Calculated results with some random noise added

With approximate HSE06, we obtain for Ti on Hf's site next to a vacancy of O in HfO2 [Pca21] a -2/-4 ionization level above the VBM of 5.38 eV.